At the ML-r2SCAN level, orthorhombic V₂Pd₃Cu [Pmm2, no. 25] shows a Poisson ratio of 0.31.